Approximate values from a learned model for real and hypothetical materials (not calculations):

Calculations on AcV₃Si₃Bi₂O₁₈ (space group No. 2) with ML-DFT-r2SCAN yield a high-frequency dielectric constant of 4.0.
Calculations on SrHfN₂ (space group No. 160) with ML-DFT-r2SCAN yield a high-frequency dielectric constant of 8.
Calculations on Ag₂MgSnS₄ (space group No. 31) with ML-DFT-r2SCAN yield a high-frequency dielectric constant of 5.8.
Calculations on CsSnF₃ (space group No. 53) with ML-DFT-r2SCAN yield a r2SCAN-calculated ε_inf of 2.6.
Calculations on ZnGaAgTe₂S (space group No. 4) with ML-r2SCAN and r2SCAN+rVV10 yield a high-frequency dielectric constant of 8.
Calculations on BaSrC₃ (space group No. 12) with ML-DFT-HSE06 yield a high-frequency dielectric constant of 5.4.
Calculations on K₂Sn₂S₅ (space group No. 15) with ML-DFT-r2SCAN yield a r2SCAN-calculated ε_inf of 5.0.
With ML-DFT-HSE06, we obtain for Pb₂InI₅ (space group No. 140) a high-frequency dielectric constant of 7.1.
With ML-r2SCAN+U and HSE06, we obtain for BaCo2(V2O7)2 (space group P-1) a high-frequency dielectric constant of 4.2.
With ML-DFT-HSE06, we obtain for C₄H₁₁BBrF₄N (space group No. 11) a high-frequency dielectric constant of 2.2.
Calculations on Ba3PdSn2O9 (space group P-3m1) with ML-DFT-HSE06 yield a high-frequency dielectric constant of 5.6.
With ML-DFT-HSE06, we obtain for RbCaCl3 (space group Pnma) a high-frequency dielectric constant of 2.5.
Calculations on SrSnO₂ (space group No. 14) with ML-DFT-r2SCAN yield a high-frequency dielectric constant of 4.8.
Calculations on MgBiAlO4 (space group P21/m) with ML-DFT-HSE06 yield a high-frequency dielectric constant of 3.9.
Calculations on CaNb₂O₄ (space group No. 51) with ML-DFT-r2SCAN yield a r2SCAN-calculated ε_inf of 8.
With ML-DFT-HSE06, we obtain for Sc₆In₄Te₁₀S₅ (space group No. 2) a high-frequency dielectric constant of 8.
With ML-r2SCAN+U and HSE06, we obtain for MnIn₂Cu₁₅O₁₆ (space group No. 121) a high-frequency dielectric constant of 5.8.
With ML-DFT-HSE06, we obtain for Y₆LuAlO₁₂ (space group No. 2) a high-frequency dielectric constant of 3.5.
With ML-DFT-HSE06, we obtain for SrPtSi3O9 (space group P3m1) a high-frequency dielectric constant of 3.2.
Calculations on MoGa₆Al₇Sb₆As₇O (space group No. 1) with ML-DFT-r2SCAN yield a r2SCAN-calculated ε_inf of 13.
Calculations on Ba3LiIn6RuO15 (space group R3m) with ML-DFT-HSE06 yield a high-frequency dielectric constant of 4.1.
With ML-DFT-HSE06, we obtain for CuGeO₃ (space group No. 51) a high-frequency dielectric constant of 3.4.
With ML-DFT-HSE06, we obtain for TlGeBr₃ (space group No. 84) a high-frequency dielectric constant of 4.8.
With ML-DFT-HSE06, we obtain for MgZn₃Te₄ (space group No. 215) a high-frequency dielectric constant of 6.7.
Calculations on SrGa₂P₂ (space group No. 10) with ML-DFT-r2SCAN yield a r2SCAN-calculated ε_inf of 10.
Calculations on Eu₃Si₂GeF₂₁ (space group No. 4) with ML-DFT-HSE06 yield a high-frequency dielectric constant of 2.1.
Calculations on CsNa₇Zr₄N₈ (space group No. 56) with ML-DFT-r2SCAN yield a r2SCAN-calculated ε_inf of 5.0.
With ML-DFT-r2SCAN, we obtain for BiCo₂O₃F₃ (space group No. 14) a r2SCAN-calculated ε_inf of 5.9.
Calculations on K₂BH₈C₁₁O₅F₅ (space group No. 15) with ML-r2SCAN and r2SCAN+rVV10 yield a high-frequency dielectric constant of 2.4.
Calculations on Zn₂InNS₂ (space group No. 36) with ML-DFT-HSE06 yield a high-frequency dielectric constant of 5.7.
Calculations on LiBiI₄ (space group No. 10) with ML-r2SCAN and r2SCAN+rVV10 yield a high-frequency dielectric constant of 5.6.
Calculations on Ga₆MoO₁₂ (space group No. 148) with ML-DFT-r2SCAN yield a high-frequency dielectric constant of 5.1.